Estimates for ideal, clean interfaces

Formula	Theory	Separation work [J m⁻²]
α-MoB(001) covered by tetragonal YB4(001)	ML-estimated r2SCAN+rVV10	3.2